Estimated by a model fitted to DFT

Formula & Theory & Remark & Work of separation [J/m²] \\
\hline
Ni(111) deposited on KLaS$_2$(10$\bar{1}$1) & surrogate r2SCAN+rVV10 & this method failed a lab check: work of separation & 1.39 \\
LiYF$_4$(101)–V(110) interface & surrogate r2SCAN+rVV10 & this method failed a lab check: a work of adhesion's change between two substrates & 0.76 \\
Pnma Pt3Ge2(100) on I41/a CaWO4(112) & surrogate r2SCAN+rVV10 & this method failed a lab check: work of separation & 0.79 \\
Na$_2$O(111)–Au(111) interface & surrogate r2SCAN+rVV10 & this method failed a lab check: a work of adhesion's change between two substrates & 0.69 \\
CaPtO$_3$(110) deposited on BaTiF$_6$(11$\bar{2}$0) & surrogate r2SCAN+rVV10 & - & 0.76 \\
GdAlO$_3$(001) deposited on Cu$_2$GeS$_3$(010) & surrogate r2SCAN+rVV10 & - & 1.29 \\
Bi(0001) deposited on GaAs(111)B & surrogate r2SCAN+rVV10 & this method failed a lab check: work of separation & 0.58 \\
P6/mmm ScB2(11-20) on Fm-3m Ca(111) & surrogate r2SCAN+rVV10 & - & 2.15 \\